Neural-network predictions for possibly hypothetical materials (not calculations):

With ML-HSE06 with spin-orbit coupling where it matters, we obtain for Y3Sc(OH)12 in P21 (carriers: electrons) an electron band mass of 0.68 mₑ.
With ML-r2SCAN+rVV10, we obtain for melt-quenched amorphous ZnO-Al2O3-Ga2O3 (molar ratio 88.9:8.9:2.2) (remark: a learned potential made the glass) a formation energy E_f of -1.87 eV per atom.
With ML-r2SCAN+rVV10 with HSE06 band edges, we obtain for titanium nitride (001)/lithium chloride (110) a ΦBn of 2.65 eV.
With ML-r²SCAN, we obtain for Ca5Hf2Zr3B10O30 in R-3 a shear modulus of elasticity of 58 GPa.
With ML-r2SCAN+rVV10 with HSE06 band edges, we obtain for Pm-3n Mo3Ge(100) on F-43m AlAs(110) (remark: this method failed a lab check) a ΦBn of 0.85 eV.
Calculations on Mg4GeSiO8 in F-43m with ML-HSE yield a predicted band-gap energy of 5.72 eV.
With ML-r2SCAN with HSE06 band edges, we obtain for tantalum hemicarbide/gallium arsenide (100) (remark: this method failed a lab check) a ΦBn of 0.48 eV.
With ML-HSE06 with spin–orbit coupling, we obtain for the gallium arsenide–Al0.1875Ga0.8125As0.625P0.375 heterointerface grown on In0.25Ga0.75P(001) (remark: this method failed a lab check) a valence-band offset (GaAs minus Al0.1875Ga0.8125As0.625P0.375) of 0.35 eV.
With ML-r²SCAN, we obtain for K2RbSO3F4 in Pnma (T/K = 300) a lattice thermal conductivity without isotope scattering of 0.58 W/(m K).
Calculations on HfTiAg2 in P4mm with ML-r²SCAN yield a shear modulus of elasticity of 53 GPa.
Calculations on Cr at infinite dilution in Bi in Fm-3m with ML-r²SCAN yield an E_sol relative to the pure solute element of 1.05 eV.
With ML-r2SCAN+rVV10, we obtain for melt-quenched amorphous Sb59Ge28Te13 (remark: a learned potential made the glass) a tensile modulus of 35.6 GPa.
Calculations on C2H10N2OS3W in P21/c with ML-r2SCAN+rVV10 yield an E_f of -0.43 eV per atom.
Calculations on interstitial Ti in NaCa2Ti3O8(OH) in P-1 with ML-HSE (remark: further charges may be stable) yield a charge-state transition level (+/0) referenced to the VBM of 4.67 eV.
With ML-r²SCAN, we obtain for Ta2MnCo3 in Fmm2 a bulk resistivity at room temperature of 75 uOhm cm.
With ML-r2SCAN+rVV10, we obtain for melt-quenched amorphous La2O3-Bi2O3 (molar ratio 53:47) (remark: a learned potential made the glass) a ρ of 7.11 g/cm3.